At the ML-r2SCAN+D4 level, the (201) surface plane of neodymium manganese boride (NdMnB4) (space group #55) shows a surface energy of 2.20 J m-2. According to ML-r2SCAN meta-GGA, the (103) surface plane of yttrium niobium nitride (Y3Nb2N6) (space group #139) has a surface energy of 1.48 J m-2.